{"compound": "Ni(111)–NiSi(011) interface", "method": "ML-r2SCAN+rVV10", "remark": "this method failed a lab check", "ideal work of separation [J m-2]": 3.81}
{"compound": "Re(0001)–YPO₄(100) interface", "method": "ML-r2SCAN+rVV10", "remark": "this method failed a lab check", "ideal work of separation [J m-2]": 0.92}
{"compound": "Rh(001) on CaMoO4(112) (scheelite structure)", "method": "ML-r2SCAN+rVV10", "remark": "this method failed a lab check", "ideal work of separation [J m-2]": 1.05}
{"compound": "Sb(0001)–Hf-ended SrHfO₃(010) interface", "method": "ML-r2SCAN+rVV10", "remark": "this method failed a lab check", "ideal work of separation [J m-2]": 0.43}